Estimated by a model fitted to DFT

Crystal, Method, Remark, Work of separation [J/m²]
VB(010)/Al(100), ML-estimated r²SCAN+rVV10, -, 3.7
cubic BN(100)/AlNbO₄(201̄), ML-estimated r²SCAN+rVV10, -, 1.77
BaMg₂Bi₂(0001)/NbFeSb(110), ML-estimated r²SCAN+rVV10, -, 1.46
Ti-terminated Ti₃AlC₂(0001)–Zn(0001) interface, ML-estimated r²SCAN+rVV10, "this method has passed no lab check, and failed one on pairs that react", 3.39
Fm-3m Rh(100) on P4/mmm TaRu(101), ML-estimated r²SCAN+rVV10, -, 5.61
Mo₂C(010)/ZrTe₂(0001), ML-estimated r²SCAN+rVV10, -, 1.57
Hf(0001) on Ni2B(112) (CuAl2 structure), ML-estimated r²SCAN+rVV10, "this method has passed no lab check, and failed one on pairs that react", 5.01
Pm-3m CoAl(110) on I4/m Zr5Te4(100), ML-estimated r²SCAN+rVV10, -, 1.21
tetragonal MoO₂(001)/Ba₂PbO₄(001), ML-estimated r²SCAN+rVV10, this method failed a lab check: work of separation, 1.43
P63/mcm Zr5Si3(0001) on P4/mmm CoPt(101), ML-estimated r²SCAN+rVV10, -, 3.83
Fm-3m NdSb(100) on P42/mnm MgSb2O6(001), ML-estimated r²SCAN+rVV10, this method failed a lab check: work of separation, 2.92
Pm-3m VTc(110) on Fdd2 Sr3P4(100), ML-estimated r²SCAN+rVV10, this method failed a lab check: work of separation, 2.82
Mo₃Si(100)/MgCN₂(011̄2), ML-estimated r²SCAN+rVV10, this method failed a lab check: work of separation, 1.16
TaP(103)/Cr₃C₂(001), ML-estimated r²SCAN+rVV10, -, 3.73
ZrB₂(0001)/CsICl₂(101̄1), ML-estimated r²SCAN+rVV10, this method failed a lab check: work of separation, 2.68
Th₃P₄(110)/MgSc₂S₄(110), ML-estimated r²SCAN+rVV10, -, 1.36